| Formula | Symmetry | Method | Result |
|---|---|---|---|
| ZrCuIn | Pmma | ML-r²SCAN | interband ε2 at 2 eV 20.4 |
| SrNi2GeN | P4/mmm | ML-r²SCAN | bulk modulus (K) 104 GPa |
| CaSn(PO4)2 | P-3 | ML-r²SCAN | cohesive energy (E_coh) 5.41 eV per atom |
| AcSiTaO6 | P312 | ML-r2SCAN+U shifted to the HSE06 gap | theoretical maximum power conversion efficiency of a 0.5 μm thick solar cell from direct absorption 0.0 % |